At the ML-r2SCAN level, Pd<sub>9</sub>LaHf<sub>2</sub> (P4/mmm, tetragonal) shows a CIELAB lightness L* of 81.2. According to ML-r2SCAN, CuNiSi<sub>2</sub> (I-4m2, tetragonal) has a CIELAB lightness L* of 78.6.